ML-r2SCAN + SOC predicts that hexagonal SrAl12S19 in P63mc, hexagonal has a conduction spin splitting of 0 meV.
ML-r2SCAN + SOC gives Ba2RhSbO6 in P21/c a conduction spin splitting of 0 meV.